Surrogate-model predictions

| Compound | Space group | Case | Theory | Migration barrier [eV] |
|---|---|---|---|---|
| LiTaO3 | R3c, #161 | Zr_i diffusion, rhombohedral, q=+4 | estimated HSE06 | 3.33 |
| BAs | F-43m | H migration by the interstitial mechanism, zinc-blende, charge +1 | ML-r2SCAN | 0.64 |
| MgO | Fm-3m, #225 | Co_i diffusion, rock-salt, q=+2 | estimated HSE06 | 0.56 |
| SiC | F-43m, #216 | In–vacancy pair moving on the Si sublattice, 3C, q=+3 | ML-estimated r2SCAN | 5.57 |
| ZnTe | F-43m, #216 | Sn_i diffusion, zinc-blende, q=+2 | ML-predicted r2SCAN | 0.93 |
| Ge | Fd-3m, #227 | Re–vacancy pair moving on the Ge sublattice, diamond-cubic, q=+1 | surrogate HSE06 | 1.91 |
| Al2O3 | C2/m, #12 | C_i diffusion, θ-phase, q=0 | ML-r2SCAN | 1.53 |
| GaAs | F-43m, #216 | W_i diffusion, zinc-blende, q=+1 | ML-predicted HSE06 | 1.2 |